Estimated by a model fitted to DFT

4H-carborundum, Sb atom occupying a C lattice site next to a F atom occupying a C lattice site (SbC–FC) by ML-predicted HSE (remark: shallow levels aren't counted) → (+2/+1) level relative to the valence band maximum 2.27 eV